cubic scandium trialuminide (100)/half-Heusler LiAlSi(110) interface; ML-r2SCAN+rVV10; shortest nearest-neighbour distance across the interface: 2.60 Å
orthorhombic tetraindium tritelluride (010)/tetragonal germanium dioxide (100) interface, fit 2; ML-r2SCAN+rVV10; shortest nearest-neighbour distance across the interface: 2.57 Å
Fm-3m Pd(111) on P63/mmc MoS2(0001); ML-r2SCAN+rVV10; shortest nearest-neighbour distance across the interface: 2.33 Å
B2 YAg(100)/monoclinic tantalum diarsenide (20-1) interface; ML-r2SCAN+rVV10; shortest nearest-neighbour distance across the interface: 2.73 Å
rhombohedral KPrS2(10-14)/zinc-blende beryllium telluride (110) interface, fit 2; ML-r2SCAN+rVV10; shortest nearest-neighbour distance across the interface: 2.08 Å
tetragonal Ti3Ge(101)/cubic SiC2N4(100) interface; ML-r2SCAN+rVV10; shortest nearest-neighbour distance across the interface: 1.98 Å
hcp lutetium(0001)/rhombohedral boron(10-11) interface; ML-r2SCAN+rVV10; shortest nearest-neighbour distance across the interface: 2.35 Å
marcasite-type copper diselenide (101)/cubic sodium selenide (110) interface, fit 2; ML-r2SCAN+rVV10; shortest nearest-neighbour distance across the interface: 2.62 Å